Properties predicted by machine learning for materials that may not exist (not calculations)

According to ML-r2SCAN+rVV10, Al₁₈GaAu₁₇S₃₆ (P-6m2) has a mean lattice thermal conductivity with one isotope of each element at 300 K by the Boltzmann equation in r2SCAN of 5 W/(m K).

According to ML-DFT-r2SCAN, Al₂ZnGeSb₄ (Pmn2₁) (300 K) has an isotopically pure lattice thermal conductivity of 23 W/(m K).

According to ML-r2SCAN+rVV10, ordered Ag₃Ta₀.₅Nb₀.₅Se₄ (P-4m2) has a mean lattice thermal conductivity with one isotope of each element at 300 K by the Boltzmann equation in r2SCAN of 1.5 W/(m K).

According to ML-DFT-r2SCAN, ZnMgSc₂S₅ (Cmc2₁) (300 K) has an isotopically pure lattice thermal conductivity of 3 W/(m K).